compound, method, interface energy [J/m2]
film of NiZn on 3C-SiC (110), ML-r2SCAN, 2.04
film of Rh2Si on ZnS (110), ML-r2SCAN, 1.37
film of YIn on Ga2AsP (001), ML-r2SCAN, -1.01
film of PdSn4 on AlAs (001), ML-r2SCAN, 0.71
film of YCu2 on GaP (110), ML-r2SCAN, -0.81
film of TiB2 on Ge (110), ML-r2SCAN, 2.10
film of Pt2Si on InAlAs2 (001), ML-r2SCAN, 0.73
film of V4As3 on InGaP2 (110), ML-r2SCAN, 0.96
film of NiAs2 on BP (110), ML-r2SCAN, 1.75
film of VSi2 on GaSb (110), ML-r2SCAN, 1.57
Fe2B on SiGe(110), ML-r2SCAN, 2.30
film of Nb5Te4 on Si (100), ML-r2SCAN, 0.82
film of Cr2AlC on c-BN (001), ML-r2SCAN, 3.50
film of α-FeSi2 on c-BN (001), ML-r2SCAN, 3.09
film of Ti5Ge3 on InAlAs2 (001), ML-r2SCAN, 0.42
film of HfOs on CdZnTe2 (110), ML-r2SCAN, 1.00
film of VPt2 on Ge (100), ML-r2SCAN, 0.50
film of Eu on 3C-SiC (100), ML-r2SCAN, 0.99
film of NiGa on BP (001), ML-r2SCAN, 1.13
VNi2 on β-Ga2O3(001), ML-r2SCAN, 1.33
film of W2B on AlP (110), ML-r2SCAN, 2.04
SrGe on CdSe(0001), ML-r2SCAN, -1.60
film of NbNi3 on H-terminated diamond (111), ML-r2SCAN, 1.29
film of Sr on AlAs (110), ML-r2SCAN, -1.74